Machine-learning estimates, not calculations

formula	space group	system	functional	remark	result
monoclinic HfO2	-	Cu on Hf's site next to W on Hf's site	surrogate HSE06	shallow levels aren't counted	0/-1 charge-state transition energy above the VBM 2.71 eV
SiC	P63mc	mobile interstitial Ta [+4], 4H	ML-r2SCAN	-	migration barrier 2.26 eV
HfZrO4	Pc	cobalt atom at an interstitial site paired with a manganese interstitial, an ordered alloy	ML-predicted HSE06	shallow levels aren't counted	transition level for +5/+4 relative to the VBM 1.73 eV